Calculated results with some random noise added

Compound & Case & Method & Remark & (+3/+5) level's depth below the conduction band minimum [eV] \\
\hline
m-hafnium oxide & defect pair of a carbon-for-oxygen substitution and the hydrogen interstitial (C_O–H_i) & approximate HSE06 & C_O–H_i(+5) may not be converged & 3.66 \\